Surrogate-model predictions

ML-estimated HSE06 hybrid DFT gives the Li-Zr pair (Li_{Hf}–Zr_{Hf}) in baddeleyite-type hafnium(IV) oxide (remark: shallow levels aren't counted) a transition level above valence band (0/-1) of 1.12 eV.

ML-estimated HSE06 hybrid DFT gives Hf on Zr's site next to I on O's site in monoclinic ZrO2 in P21/c a binding energy (positive if they attract) (Hf_Zr(0) + I_O(+3) + h⁺ → Hf_Zr–I_O(+4)) of 0.11 eV.